Machine-learning estimates, not calculations

{"formula": "Ho(101̄0)/Pt₂Ge₃(201) interface", "xc": "ML-estimated r²SCAN+rVV10", "ideal work of separation [J m-2]": 3.36}
{"formula": "SrSiO₃(101̄)/HgCdO₂(100) interface", "xc": "ML-estimated r²SCAN+rVV10", "ideal work of separation [J m-2]": 0.91}
{"formula": "Zr₂InN(0001)/Bi(0001) interface", "xc": "ML-estimated r²SCAN+rVV10", "ideal work of separation [J m-2]": 1.59}
{"formula": "Pm-3m YPt3(100) on F-43m BP(100)", "xc": "ML-estimated r²SCAN+rVV10", "remark": "this method failed a lab check: work of separation", "ideal work of separation [J m-2]": 4.24}
{"formula": "Ni₃P(110)/BaNb₄O₆(100) interface", "xc": "ML-estimated r²SCAN+rVV10", "ideal work of separation [J m-2]": 2.68}
{"formula": "Pnma Ir3Si4(100) on Pnma ZrPtGe(100)", "xc": "ML-estimated r²SCAN+rVV10", "ideal work of separation [J m-2]": 4.09}
{"formula": "Fm-3m NaCl(100) on Pnnm RuAs2(101)", "xc": "ML-estimated r²SCAN+rVV10", "ideal work of separation [J m-2]": 0.36}
{"formula": "CoSi(111)/SrZn₂P₂(0001) interface", "xc": "ML-estimated r²SCAN+rVV10", "remark": "this method failed a lab check: work of separation", "ideal work of separation [J m-2]": 2.22}